Surrogate-model predictions

{"compound": "Cs (100) grown on SrMg2As2 (10-11)", "method": "ML-estimated r2SCAN+rVV10", "remark": "this method failed a lab check: work of separation", "separation work [J m⁻²]": 0.3}
{"compound": "PrB6 (111) grown on SrGeTeO6 (0001)", "method": "ML-estimated r2SCAN+rVV10", "remark": "this method failed a lab check: work of separation", "separation work [J m⁻²]": 0.6}
{"compound": "P63/m Si3N4(0001) on C2/c ZrMo2O8(20-1)", "method": "ML-estimated r2SCAN+rVV10", "separation work [J m⁻²]": 2.8}
{"compound": "Co (0001)/VSi-terminated V3Si (001)", "method": "ML-estimated r2SCAN+rVV10", "remark": "this method has passed no lab check, and failed one on pairs that react", "ideal work of separation (W_sep) [J m⁻²]": 4.7}
{"compound": "SrIn2P2 (0001) grown on trigonal La2O3 (01-11)", "method": "ML-estimated r2SCAN+rVV10", "separation work [J m⁻²]": 1.3}
{"compound": "Hf5Ge3 (10-10) grown on Au (100)", "method": "ML-estimated r2SCAN+rVV10", "separation work [J m⁻²]": 3.8}
{"compound": "Ce (001)/ScPO4 (100)", "method": "ML-estimated r2SCAN+rVV10", "remark": "this method failed a lab check: a work of adhesion's change between two substrates", "ideal work of separation (W_sep) [J m⁻²]": 1.2}
{"compound": "ZrSiS (001) grown on Ca2Ta2O7 (100)", "method": "ML-estimated r2SCAN+rVV10", "remark": "this method failed a lab check: work of separation", "separation work [J m⁻²]": 0.9}
{"compound": "Nb3Te4 (10-10) grown on PdSi (011)", "method": "ML-estimated r2SCAN+rVV10", "separation work [J m⁻²]": 1.5}
{"compound": "TiB2 (10-12) grown on FeRh (100)", "method": "ML-estimated r2SCAN+rVV10", "separation work [J m⁻²]": 5.8}
{"compound": "FeSi (110) grown on BeF2 (10-11)", "method": "ML-estimated r2SCAN+rVV10", "separation work [J m⁻²]": 0.6}
{"compound": "NiAl(110) on Si3N4(0001) (β-silicon nitride structure)", "method": "ML-estimated r2SCAN+rVV10", "remark": "this method failed its lab check", "ideal work of separation (W_sep) [J m⁻²]": 2.1}
{"compound": "BaMoO3 (111) grown on CuS (0001)", "method": "ML-estimated r2SCAN+rVV10", "separation work [J m⁻²]": 2.6}
{"compound": "F-43m InSb(110) on Fm-3m SrSe(100)", "method": "ML-estimated r2SCAN+rVV10", "separation work [J m⁻²]": 0.4}
{"compound": "Ir(001) on TiAl-ended Ti3AlN(001) (antiperovskite structure)", "method": "ML-estimated r2SCAN+rVV10", "remark": "this method has passed no lab check, and failed one on pairs that react", "ideal work of separation (W_sep) [J m⁻²]": 5.6}
{"compound": "Ru7B3 (11-20) grown on Ir2Si (010)", "method": "ML-estimated r2SCAN+rVV10", "separation work [J m⁻²]": 4.5}
{"compound": "ZrTe3 (10-1) grown on Ga2AsP (100) [zincblende (110)]", "method": "ML-estimated r2SCAN+rVV10", "remark": "this method failed a lab check: work of separation", "separation work [J m⁻²]": 0.8}
{"compound": "Ca (001)/Si-terminated Mo3Si (110)", "method": "ML-estimated r2SCAN+rVV10", "remark": "this method has passed no lab check, and failed one on pairs that react", "ideal work of separation (W_sep) [J m⁻²]": 2.2}
{"compound": "NiGe (011) grown on CuAu (101)", "method": "ML-estimated r2SCAN+rVV10", "separation work [J m⁻²]": 2.2}
{"compound": "TaNi2 (001) grown on CdTe (110)", "method": "ML-estimated r2SCAN+rVV10", "remark": "this method failed a lab check: work of separation", "separation work [J m⁻²]": 2.1}
{"compound": "LaMg (110) grown on SrRuO3 (010)", "method": "ML-estimated r2SCAN+rVV10", "separation work [J m⁻²]": 4.1}
{"compound": "RbYS2 (0001) grown on KNdTe2 (0001)", "method": "ML-estimated r2SCAN+rVV10", "separation work [J m⁻²]": 0.7}
{"compound": "AuSn4 (001) grown on Hf3Si2 (100)", "method": "ML-estimated r2SCAN+rVV10", "separation work [J m⁻²]": 2.6}
{"compound": "TmAu (111) grown on FeRh (110)", "method": "ML-estimated r2SCAN+rVV10", "separation work [J m⁻²]": 2.9}